According to ML-r2SCAN meta-GGA, amorphous Ge16Se74Te10 (remark: a learned potential made the glass) has a static dielectric constant ε<sub>0</sub> of 9.9.